Estimates from a network trained on simulations for known or invented materials (not simulated directly).

With ML-DFT (r2SCAN), we obtain for CsPdAlF6 (cesium palladium aluminum fluoride) [#62] (remark: without LO-TO splitting) a highest zone-center phonon of 672 cm-1.